Compound & Space group & Theory & ΔH$_{f}$ [eV atom⁻¹] \\
\hline
RbTbO3 & Pn-3 & ML-r²SCAN & -2.38 \\